Estimates, from a fitted model

For each compound: ML-estimated band gap [electronvolts]; ML-estimated formation enthalpy [eV/atom]; ML-estimated volume per atom [Å³ per atom]
TbGaS3 is 2.60, -1.65, 21.7
Cu2ZnSn0.35Ge0.65S4 is 1.88, -0.57, 19.17
Mg2ScPrTe5 is 1.08, -1.33, 29.2
Al3Cl9Eu2Mo2O33 is 3.34, -1.05, 15.08
InAs0.96Sb0.04 [F-43m, #216] is 0.37, -0.28, 28.1
BaGe2B2O8 is 5.28, -2.54, 12.37
NaYbZnS3 is 2.58, -1.62, 21.4
Zn0.41Ni0.59O is 3.66, -1.47, 9.48